According to ML-r2SCAN+rVV10, dilute-limit Pt incorporation in germanium (Ge) (R-3m, no. 166) has a solution energy relative to the elemental solute of 0.07 eV.
At the ML model of a dielectric-dependent hybrid + spin-orbit coupling level, β-Ga2O3/β-Al1.25In0.5Ga0.25O3 on β-Al0.5Ga1.5O3(001) (remark: this method failed a lab check) shows a band offset CBM(second layer) − CBM(first layer) of 0.40 eV.
At the ML-r2SCAN+rVV10 level, SrMg2CdTe4 (001) (P1, no. 1) shows an ionization potential of 5.73 eV.
At the ML-r2SCAN+rVV10 level, PdTe in bilayer form (remark: this method failed a lab check) shows an interfacial work of separation of 0.761 J m-2.
At the ML-r2SCAN+rVV10 level, glassy Ag21Te9Se70 (at.%) (remark: a learned potential made the glass) shows a volumetric mass density of 5.64 g/cc.
At the ML-r2SCAN+rVV10, quasi-harmonic to first order level, CaSc2Te4 (Imma, no. 74) shows a r2SCAN-calculated average linear thermal expansivity at room temperature of 11.6 ppm/K.
At the ML-r2SCAN+rVV10 level, Ti24H32F2N4O6 (Cmm2, no. 35) shows a formation energy from the elements of -1.18 eV/atom.
According to ML-r²SCAN, TaSn2Bi7O13 (P-42m, no. 111) has a bulk modulus K of 44.9 GPa.
At the ML-r²SCAN level, Sr7MgIn7Ag3 (R3m) shows an ωp of 2.36 eV.
At the ML-r2SCAN+rVV10 level, HfNi4Sn3Se3S9 (P1, no. 1) shows a hole effective mass mp* of 2.42 m_0.
According to ML-r²SCAN, a neutral Va_Cd center in Cd2ScF7 (Pm-3m, no. 221) (Cd-rich regime) has an energy of formation of 9.40 eV.
According to ML-r2SCAN+rVV10, Na2HfHg3Te4Se (I-42m) (temperature: 300) has an isotropic average of the lattice thermal conductivity tensor at room temperature without isotopic disorder (phonon Boltzmann equation, r2SCAN meta-GGA) of 0.283 W/mK.
At the ML-HSE level, a Va_Rb center in rubidium orthoborate (Rb3BO3) (Cmcm, no. 63) (remark: further charges may be stable) shows an acceptor ionization energy (-/0) of 0.70 eV.
At the ML-r²SCAN level, BaScPbSe3F (P4/nmm, no. 129) shows a hole effective mass mp* of 0.39 m_0.
At the ML-r2SCAN+rVV10 level, ThNBr in bilayer form (remark: this method failed a lab check) shows an interfacial work of separation of 0.368 J m-2.
According to ML-r2SCAN+rVV10 with HSE06 band edges, Li2SiO3(100) with a RuAl(110) overlayer has an electron barrier height of 3.16 eV.
At the ML-r²SCAN level, the (411) surface of Sc4As3 (I-43d) shows a surface energy of 1.22 J m-2.
According to ML-r2SCAN+rVV10 with HSE06 band edges, Fm-3m Cs2PbCl6(100) on Cmcm Ta3N5(110) has a band offset VBM(film) − VBM(substrate) of -1.65 eV.
According to ML-r2SCAN+rVV10 with HSE06 band edges, a Co_B center in boron thiophosphate (BPS4) (I222, no. 23) (at the chemical potential limit most favorable to the defect) (remark: further charges may be stable) has a formation energy with the Fermi level at midgap of 0.92 eV.
At the ML-HSE level, a Fe_Zn center in NaZnP (P4/nmm, no. 129) (remark: further charges may be stable) shows an E(0/+) - E_VBM of 0.23 eV.
At the ML-r2SCAN+rVV10 level, RbNaTeBr6 (P-1, no. 2) shows a hole effective mass mp* of 5.6 m_0.
At the ML-r²SCAN level, amorphous Si79Y21 oxide (remark: a learned potential made the glass) shows a predicted band gap including tail states of 4.81 eV.
According to ML-r²SCAN, glassy (ZnO)0.804(Ga2O3)0.058(MgO)0.074(WO3)0.063 (remark: a learned potential made the glass) has an ε(0) of 13.1.
At the ML-r²SCAN level, the diamond(111)–VIr3 interface shows an areal energy density of the interface of 3.90 J m-2.
At the ML-HSE level, Zr2NbTe6 (C2/m, no. 12) shows a predicted Eg of 0.00 eV.
According to ML-r²SCAN, Ta2V2N2O7 (C2/c, no. 15) has an isotropic average of the lattice thermal conductivity tensor at room temperature without isotopic disorder (phonon Boltzmann equation, r2SCAN meta-GGA) of 6.2 W/mK.
At the ML-HSE level, the (110) surface of PrMnAsO (P4/nmm) (from the bulk band edges) (remark: 4f levels left out) shows an ionization potential of 4.16 eV.
According to ML-r²SCAN, the ZnS(001)–Yb3Ge5 interface has an areal energy density of the interface of -0.46 J m-2.
According to an ML model of the study of adsorption in HSE06 (starting from r2SCAN's structures), Pb3SnO8 (010) (Pc, no. 7) has a N2 adsorption energy (HSE06) of 2.04 eV.
At the ML-r²SCAN level, BiCu3 (Pmmn) shows a predicted Eg of 0.00 eV.
At the ML-r2SCAN+rVV10 with HSE06 band edges level, MgSiN2(100) with an Ag(111) overlayer shows an electron barrier height of 3.44 eV.
According to ML-r²SCAN, MgSiTeO6 (P2) has a hole effective mass mp* of 5.3 m_0.